Machine-learning estimates for known or invented materials (not calculations):

* Tl$_{2}$Ge$_{2}$O$_{7}$ in No. 2: ML-r²SCAN shifted to the HSE06 gap photon energy at which the direct absorption coefficient reaches 10 μm⁻¹ 3.49 eV